Estimates, from a fitted model

# ML-estimated static dielectric constant; ML-estimated elastic modulus [GPa]; ML-estimated energy of formation [eV/atom]; ML-estimated Debye temperature [kelvin]; ML-estimated fundamental gap [eV]
DyNbSeO₆: 16 110 -2.6 357 3.74
Mg₀.₄₇Zn₀.₅₃O: 7.9 150 -2.4 536 4.46
Mn₄N₃NdO₁₀: 11 80 -1.6 379 2.68
NaV₄Ag₁₁O₁₆: 10 40 -1.3 218 2.10
Sr3BNb3O12 (R-3): 28 140 -3.1 428 3.85
K12SbS2Cl13: 5.8 19 -1.9 200 3.43
Sr₃YTa₃O₁₂: 29 180 -3.4 414 4.53
Li₂PdN₄O₁₂: 5.2 31 -0.71 296 2.67
LuRuO₄: 24 210 -2.3 435 0.50
BaCo₂Ge₂O₇: 10 100 -2.0 365 2.86
La2LuIO4: 16 80 -3.5 258 4.50
LaSbO4: 15 130 -2.7 384 3.95
SrSiSnO₅: 15 140 -2.9 465 5.11
BaSrP₂O₇ (No. 62): 8 79 -3.1 383 7.34
SrZr(GeO3)3 (P-6c2): 10 120 -2.6 429 5.18
In₃NSe₃: 12 49 -0.49 199 1.37